Output of a DFT surrogate for materials that may not exist (not calculations)

[ML-r2SCAN with HSE06 band edges] CaSO₄ (I4₁/amd), F-for-O substitution (remark: further charges may be stable): transition level above valence band (0/-1) = 3.9 eV
[ML-r2SCAN] Ra₅As₃O₁₂F (P6₃/m), (123̄0) slab: surface energy = 0.6 J/m²
[ML-r2SCAN] ordered MgSiAs₀.₅P₁.₅ (C2), (301̄) slab: ionization potential = 5.5 eV
[ML-HSE06] NaPO₂F₂ (P6₃22): electronic permittivity = 1.9
[ML-HSE06] TaLaRa₂O₆ (C2/m), (001) slab, from the bulk band edges: ionization potential = 3.6 eV
[ML-r2SCAN] Na in Ti at 850 K: free energy of segregation to grain boundaries = -0.3 eV
[ML-r2SCAN with HSE06's shift] melt-quenched amorphous Ga₂₀Te₆₈Se₁₂ (at.%) (remark: a learned potential made the glass; this method failed a lab check): estimated Tauc gap = 0.7 eV
[ML-r2SCAN+rVV10 with HSE06 band edges] P21/m MoTe2(001) on F-43m GaP(110) (remark: this method failed a lab check): electron barrier = 1.3 eV
[ML-HSE06] BiAg₃Se₃ (R3c): estimated band gap = 1.2 eV
[ML-r2SCAN] TaTiAcO₆ (Pna2₁): electronic permittivity = 5.1
[ML-r2SCAN] PdTl₇Na₃F₂₆ (P2₁/m): mean electron mass = 0.6 electron masses
[ML-r2SCAN+rVV10] AlTi₄N₃(0001) (P6₃/mmc)/YP(100) (Fm3̄m) interface (remark: this method failed a lab check): work of separation = 2.7 J/m²
[ML-r2SCAN] Ca10Be2Nb6GeO28 (P21/c): mean electron mass = 2.1 electron masses
[ML-r2SCAN] SrCaNi3 (P3m1), neutral Ca vacancy, Ca-rich: defect formation energy = 1.9 eV
[ML-r2SCAN+rVV10] BaZn₂Sb₂P₁₈Os₄ (Fddd): mean electron mass = 0.6 electron masses
[ML-r2SCAN] Ga3As (Pm-3m), (221) surface: surface energy = 0.2 J/m²